Surrogate-model predictions

Q: What does ML-r2SCAN+rVV10 give for cubic GaAs (100)/tetragonal InGaAs2 (001) [zincblende (100)]?
A: The work of separation per unit area is 1.9 J/m².

Q: What does ML-r2SCAN+rVV10 give for Pm-3m ErMg(110) on P-3m1 Ta2C(0001)?
A: The work of separation per unit area is 3.3 J/m².

Q: What does ML-r2SCAN+rVV10 give for cubic InTe (100)/cubic ScF3 (110) (remark: this method failed a lab check: work of separation)?
A: The work of separation per unit area is 0.3 J/m².

Q: What does ML-r2SCAN+rVV10 give for hexagonal Ti2InN (10-10)/rhombohedral PtCoO2 (11-20)?
A: The work of separation per unit area is 2.5 J/m².

Q: What does ML-r2SCAN+rVV10 give for Fd-3m YIr2(110) on Pm-3n Nb3Pt(110)?
A: The work of separation per unit area is 5.8 J/m².

Q: What does ML-r2SCAN+rVV10 give for monoclinic NbTe2 (20-1)/cubic PtAl (100)?
A: The work of separation per unit area is 0.9 J/m².

Task: estimate the ML-r2SCAN+rVV10 result for orthorhombic Ca3VN3 (010)/hexagonal BaAl2O4 (10-10).
Answer: work of separation per unit area 2.7 J/m²

Q: What does ML-r2SCAN+rVV10 give for Pt (111)/Al-terminated 211 MAX-type Ti2AlC (0001) (remark: this method has passed no lab check, and failed one on pairs that react)?
A: The interface separation energy is 4.9 J/m².

Q: What does ML-r2SCAN+rVV10 give for Fd-3m YRh2(100) on P-62m TaN(10-11)?
A: The work of separation per unit area is 3.3 J/m².

Task: estimate the ML-r2SCAN+rVV10 result for orthorhombic VB (010)/tetragonal Mo5Si3 (100).
Answer: work of separation per unit area 4.8 J/m²

Task: estimate the ML-r2SCAN+rVV10 result for hexagonal ZrTe (10-11)/hexagonal TiSe (10-10).
Answer: work of separation per unit area 1.4 J/m²

Task: estimate the ML-r2SCAN+rVV10 result for Fm-3m NiO(100) on Pnma SrHfO3(010).
Answer: work of separation per unit area 2.3 J/m²

Q: What does ML-r2SCAN+rVV10 give for Pm-3m ScAl3(110) on R-3m Bi4Se3(0001)?
A: The work of separation per unit area is 1.2 J/m².

Q: What does ML-r2SCAN+rVV10 give for monoclinic CuAl (001)/orthorhombic BaH2 (100) (remark: this method failed a lab check: work of separation)?
A: The work of separation per unit area is 1.5 J/m².

Task: estimate the ML-r2SCAN+rVV10 result for hexagonal Cd (0001)/orthorhombic RuB2 (100).
Answer: work of separation per unit area 1.9 J/m²

Task: estimate the ML-r2SCAN+rVV10 result for hexagonal Zr (10-11)/orthorhombic BaAu2P4 (011) (remark: this method failed a lab check: work of separation).
Answer: work of separation per unit area 2.9 J/m²